Rough figures, taken from calculations and perturbed at random

At the approximate r2SCAN level, Pt on interstitial sites in charge state 0 in BN (space group F-43m) (zinc-blende) shows a kinetic barrier to long-range diffusion (in all three dimensions) of 4.35 eV. According to approximate HSE06, Al replacing a Hf atom next to Nb in place of one Hf atom in monoclinic HfO2 (space group P21/c) has a charge-conserving binding energy for Al_Hf(-1) + Nb_Hf(0) → Al_Hf–Nb_Hf(-1) of 0.05 eV. At the approximate HSE06 level, a complex of C substituting for Si and a Sc_Si substitution in 4H-SiC shows a binding energy for all-neutral constituents of 1.06 eV. According to approximate HSE06, a nearest-neighbor pair of a Si_Al substitution and a N atom occupying an O site in α-Al2O3 has a reaction energy gain for N_O(+2) + Si_Al(+1) → N_O–Si_Al(+3) of -0.86 eV.